Properties predicted by machine learning for possibly hypothetical materials (not first-principles results).

Calculations on a film of diiridium phosphide (111) [Fm$\bar{3}$m] on magnesium fluoride (100) [P4$_{2}$/mnm], fit 4 with ML-r²SCAN+rVV10 (remark: this method failed a lab check) yield an interfacial work of separation of 0.4 J m-2.